Estimates, from a fitted model

Columns: ML-estimated elastic constant C33 [GPa]; ML-estimated thermal conductivity [W/(m K)]
GePt₃ = 292, 1.50
Mn3Ni3Mo2F30 = 53, 1.57
Mn₃.₀₇Sn₀.₉₃ = 164, 3.64
Ir3RuBr2O13 = 75, 3.86
H1.96Pt0.04 = 3.24, 3.30
Al₂Co₃GeHo₃ = 148, 5.0
germanium carbide = 405, 536
F₂ (space group P6₃/mmc) = 10.6, 2.47